Estimates from a network trained on simulations for materials that may not exist (not first-principles results)

We ran ML-DFT-r2SCAN on LiCaGa2 [Cmcm] and found that its intrinsic resistivity at 300 K is 25.5 μΩ·cm.
We ran ML-r2SCAN+rVV10 on Pb(001) in contact with monazite-type LaPO₄(010) (remark: this method failed a lab check) and found that its W_sep is 0.31 J/m2.
We ran ML-r2SCAN with HSE06 band edges on a hydrogen interstitial defect in Ba₂SnO₄ [I4/mmm] (optimal growth conditions for forming the defect) (remark: further charges may be stable) and found that its defect formation enthalpy with the Fermi energy at midgap is 0.56 eV.
When PbGe₃O₈ [R3̄] is calculated with ML-r2SCAN+rVV10, the incompressibility is 223 GPa.
When Cs₃S₄ [P1̄] is calculated with ML-DFT-r2SCAN, the electron effective mass is 1.62 m0.
When the (110) Ba₂TiSiP₄ surface [Cmc2₁] is calculated with ML-RPBE, the energy of carbon adsorption with the revised Perdew–Burke–Ernzerhof (RPBE) functional is 3.43 eV.
We ran ML-r2SCAN+rVV10 on Ta(110) in contact with spinel-type MgGa₂O₄(001) (remark: this method failed a lab check) and found that its W_sep is 1.64 J/m2.
We ran ML-r2SCAN+rVV10 on a Cu₃TaSe₄(110)/trigonal SiO₂(101̄1) junction, fit 2 (remark: this method failed a lab check) and found that its W_sep is 1.23 J/m2.